{"formula": "MoWTeSe3", "sg": "Pmn2_1", "case": "temperature: 300", "xc": "ML-r2SCAN+rVV10", "isotropic average of the lattice thermal conductivity tensor at room temperature without isotopic disorder (phonon Boltzmann equation, r2SCAN meta-GGA) [W/m-K]": 23.7}